Machine-learning estimates, not calculations

surrogate r2SCAN+rVV10 predicts that Pm-3m Ni3Ge(111) on P63/mmc Hf(0001) has a work of separation (WoS) of 4.5 J/m². surrogate r2SCAN+rVV10 predicts that rhombohedral CuGaO2 (11-20) with a fcc Au (111) overlayer (remark: this method failed a lab check: work of separation) has a work of separation (WoS) of 1.3 J/m². surrogate r2SCAN+rVV10 predicts that rhombohedral Ba2PCl (0001) with a fcc Cu (111) overlayer (remark: this method failed a lab check: work of separation) has a work of separation (WoS) of 0.6 J/m². surrogate r2SCAN+rVV10 predicts that Pm-3m CuAu3(100) on P63/mmc CuScO2(11-20) (remark: this method failed a lab check: work of separation) has a work of separation (WoS) of 1.3 J/m².